tetragonal MnSnSb₂ (I-42d), C_Sb defect, in the growth that favours it most by ML-r2SCAN+rVV10 with HSE06 band edges (remark: further charges may be stable) => formation energy with Fermi level at valence band top (charge 0) 3.27 eV
orthorhombic Y₆Ru₅In (Immm) by ML-r2SCAN => interband ε2 (2 eV) 12.1
hexagonal SrLiSn (P-6m2) by ML-r2SCAN => vibrational free energy (298 K) -35 meV/atom
monoclinic Rb₂TaTe₄PbSe₃ (C2) by ML-r2SCAN+SOC => valence spin splitting 37.73 meV
cubic Sr₃Pt₄Zn₈ (Fm-3m) by ML-r2SCAN => reflectance (633 nm) 60.6 %
orthorhombic ErTa₃C₄ (Cmmm) by ML-r2SCAN => hydrostatic bulk modulus 282 GPa
cubic Gd₆Y₂CS (Pm-3m) by ML-r2SCAN => interband ε2 (1 eV) 26.4
tetragonal Ti₂Ni₂TlSb (I-42d), at 300 K by ML-r2SCAN => lattice thermal conductivity in 100 nm grains 5.1 W/(m K)